compound & space group & functional & result \\
\hline
Rb3IrO4 & I4/mmm & ML-DFT-r2SCAN & hole effective mass mp* 11.8 mₑ \\
C13H19AsO5 & P21 & ML-r²SCAN+rVV10 & hole effective mass mp* 9.6 mₑ \\
CsTlAg2Cl4 & C2221 & ML-r²SCAN+rVV10 & hole effective mass mp* 1.16 mₑ \\
C4H20B20Te4 & P-1 & ML-r²SCAN+rVV10 & hole effective mass mp* 2.41 mₑ \\
C7H6NNaCl3S2 & P212121 & ML-r²SCAN+rVV10 & hole effective mass mp* 11.0 mₑ \\
Y2VCoGe2N6 & Pm & ML-r²SCAN, averaged at 300 K, over all directions & average hole effective mass 2.02 mₑ \\
Zn2Fe3PmO8 & R-3m & ML-r²SCAN+U & hole effective mass mp* 2.11 mₑ \\
Mg28Cd9O37 & Cmmm & ML-DFT-r2SCAN & hole effective mass mp* 1.56 mₑ \\
Rb2PbMgBr6 & P21/c & ML-r²SCAN+rVV10 & hole effective mass mp* 1.45 mₑ \\
CaMnSiS4 & C2/c & ML-DFT-r2SCAN & hole effective mass mp* 3.17 mₑ \\
RbAgZnCl4 & P21/m & ML-r²SCAN+rVV10 & hole effective mass mp* 2.41 mₑ \\
TiSn3Te4Pt2S8 & C2 & ML-r²SCAN+rVV10 & hole effective mass mp* 0.80 mₑ \\
BaPo2Te2O6 & P-1 & ML-r²SCAN+rVV10 & hole effective mass mp* 1.43 mₑ \\
Rb3Na2NpO6 & C2/m & ML-DFT-r2SCAN & hole effective mass mp* 4.8 mₑ \\
Mn7CrO8 & P42/mmc & ML-r²SCAN+U & hole effective mass mp* 3.6 mₑ \\
SrAg2SnSe3O & P1 & ML-r²SCAN+rVV10 & hole effective mass mp* 0.47 mₑ \\
ClBr3 & P21/c & ML-r²SCAN+rVV10 & hole effective mass mp* 2.84 mₑ \\
Cr3In3Se2SO18 & P42nm & ML-r²SCAN+U & hole effective mass mp* 8.0 mₑ \\
Ra2CaBi6Ta6O27 & Immm & ML-DFT-r2SCAN & hole effective mass mp* 3.07 mₑ \\
ScPN2 & C2/c & ML-DFT-r2SCAN & hole effective mass mp* 0.79 mₑ \\
CuP4Cl3I & Cmce & ML-r²SCAN+rVV10 & hole effective mass mp* 3.19 mₑ \\
C6H2Cl3I & P21/c & ML-r²SCAN+rVV10 & hole effective mass mp* 4.6 mₑ \\
Ra2NiIrO6 & Fm-3m & ML-DFT-r2SCAN & hole effective mass mp* 4.3 mₑ \\
Ca5Mg2NbSi6O21 & P21/c & ML-DFT-r2SCAN & hole effective mass mp* 29.1 mₑ \\
KPbBrF2 & Cmcm & ML-DFT-r2SCAN & hole effective mass mp* 2.83 mₑ \\
Ba8AsP3Br4 & Pmn21 & ML-r²SCAN+rVV10 & hole effective mass mp* 3.7 mₑ \\
SrCaHgSe3 & Cmcm & ML-r²SCAN+rVV10 & hole effective mass mp* 0.93 mₑ \\
K2CeBr6 & R-3 & ML-r²SCAN+rVV10 & hole effective mass mp* 4.4 mₑ \\
KBiTeO6 & P312 & ML-DFT-r2SCAN & hole effective mass mp* 10.8 mₑ \\
CaY2Po4 & P2/m & ML-r²SCAN+rVV10 & hole effective mass mp* 0.38 mₑ \\
Na3Tl(NO3)4 & R32 & ML-DFT-r2SCAN & hole effective mass mp* 11.4 mₑ \\
BaSr3Zr4O12 & P4/nmm & ML-r²SCAN+U & hole effective mass mp* 2.89 mₑ \\